A fitted model's guesses for known or invented materials (not first-principles results)

Task: estimate the ML-DFT (r2SCAN) result for tetragonal K6Na3Li6Si4AgO16 (space group I4/m).
Answer: hole effective mass mp* 9 m_0

Q: What does ML-DFT (r2SCAN) give for rhombohedral scandium indium oxide (ScIn7O12) (space group R-3)?
A: The hole effective mass mp* is 5 m_0.

Task: estimate the ML-r2SCAN+U result for MnCdFe3F10 (space group C2/m).
Answer: hole effective mass mp* 24 m_0

Q: What does ML-DFT (r2SCAN) give for Rb2Ni3Se4 (space group Fddd)?
A: The hole effective mass mp* is 2.1 m_0.

Q: What does ML-DFT (r2SCAN) give for Ho16Si7GeO40 (space group P-1)?
A: The hole effective mass mp* is 9 m_0.

Task: estimate the ML-DFT (r2SCAN) result for monoclinic manganese tungsten oxide (Mn2W2O9) (space group C2/c).
Answer: hole effective mass mp* 4 m_0

Task: estimate the ML-r2SCAN+U result for tetragonal cesium rubidium niobium fluoride (Cs2RbNbF6) (space group P42/nmc).
Answer: hole effective mass mp* 21 m_0

Q: What does ML-DFT (r2SCAN) give for orthorhombic Sn2ClF3 (space group Cmcm)?
A: The hole effective mass mp* is 1.5 m_0.

Q: What does ML-DFT (r2SCAN) give for monoclinic magnesium manganese nitride (Mg9Mn2N8) (space group Cm)?
A: The hole effective mass mp* is 2.8 m_0.

Q: What does ML-r2SCAN+rVV10 give for trigonal Mo3WSe2S6 (space group P3m1)?
A: The hole effective mass mp* is 0.9 m_0.

Q: What does ML-r2SCAN+rVV10 give for Y5CuW8O32 (space group P2/c)?
A: The hole effective mass mp* is 9 m_0.

Task: estimate the ML-r2SCAN+rVV10 result for Ca5Bi2Se2 (space group C2/m).
Answer: hole effective mass mp* 0.6 m_0

Task: estimate the ML-r2SCAN+rVV10 result for Rb2InAt5 (space group I4mm).
Answer: hole effective mass mp* 0.9 m_0

Task: estimate the ML-DFT (r2SCAN) result for monoclinic calcium nickel oxide (Ca4Ni3O10) (space group C2/m).
Answer: hole effective mass mp* 4 m_0

Q: What does ML-r2SCAN+U give for Sc4SiGe3As4O24 (space group P312)?
A: The hole effective mass mp* is 6 m_0.

Task: estimate the ML-r2SCAN+rVV10 result for monoclinic PbN2Br2 (space group C2/m).
Answer: hole effective mass mp* 2.1 m_0